{"formula": "SnCu2F8 (tin copper fluoride)", "sg": "I422", "xc": "ML-r²SCAN", "hole effective mass in the ab plane [mₑ]": 20.3}
{"formula": "Sr2CaC6O6N6", "sg": "R-3", "xc": "ML-r²SCAN", "hole effective mass in the ab plane [mₑ]": 8.5}